A fitted model's guesses for possibly hypothetical materials:

We ran ML-r2SCAN+rVV10 with HSE06 band edges on Sn(100) on Si3N4(0001) (α-silicon nitride structure) and found that its electron injection barrier is 4.04 eV.